- film of PtSi on Al2O3: ML-r²SCAN (remark: a learned potential made the glass; this method failed a lab check) effective gate work function φm,eff 4.49 eV
- film of Nb3La on HfO2: ML-r²SCAN (remark: a learned potential made the glass; this method failed a lab check) effective gate work function φm,eff 3.33 eV
- film of crystalline NbYN2 on HfO2: ML-r²SCAN (remark: a learned potential made the glass; this method failed a lab check) effective gate work function φm,eff 3.41 eV
- film of Si3Sn on Al2O3, interfacial oxygen 4.5 nm⁻²: ML-r²SCAN (remark: a learned potential made the glass; this method failed a lab check) effective gate work function φm,eff 4.16 eV
- crystalline IrMg on amorphous HfO2: ML-r²SCAN (remark: a learned potential made the glass; this method failed a lab check) effective gate work function φm,eff 4.06 eV
- film of largely disordered Pb3Al on ZrO2, interfacial oxygen 4.5 nm⁻²: ML-r²SCAN (remark: a learned potential made the glass; this method failed a lab check) effective gate work function φm,eff 4.24 eV
- film of Nb3V on Al2O3, interfacial oxygen 7 nm⁻²: ML-r²SCAN (remark: a learned potential made the glass; this method failed a lab check) effective gate work function φm,eff 4.32 eV
- ZrMg on amorphous HfO2: ML-r²SCAN (remark: a learned potential made the glass; this method failed a lab check) effective gate work function φm,eff 3.34 eV
- film of largely disordered ReY on Al2O3, interfacial oxygen 2 nm⁻²: ML-r²SCAN (remark: a learned potential made the glass; this method failed a lab check) effective gate work function φm,eff 3.21 eV
- Co3Mo on amorphous HfSiO4: ML-r²SCAN (remark: a learned potential made the glass; this method failed a lab check) effective gate work function φm,eff 4.41 eV
- Ga3W on amorphous HfO2: ML-r²SCAN (remark: a learned potential made the glass; this method failed a lab check) effective gate work function φm,eff 3.90 eV
- film of Co3Fe on ZrO2: ML-r²SCAN (remark: a learned potential made the glass; this method failed a lab check) effective gate work function φm,eff 4.35 eV
- film of TaNb on HfO2: ML-r²SCAN (remark: a learned potential made the glass; this method failed a lab check) effective gate work function φm,eff 3.74 eV
- Os3Pt on amorphous Al2O3 with 2 O/nm² between them: ML-r²SCAN (remark: a learned potential made the glass; this method failed a lab check) effective gate work function φm,eff 5.15 eV
- film of largely disordered Tc3Pb on HfO2, interfacial oxygen 4.5 nm⁻²: ML-r²SCAN (remark: a learned potential made the glass; this method failed a lab check) effective gate work function φm,eff 4.85 eV
- film of crystalline MoNi on ZrO2: ML-r²SCAN (remark: a learned potential made the glass; this method failed a lab check) effective gate work function φm,eff 4.11 eV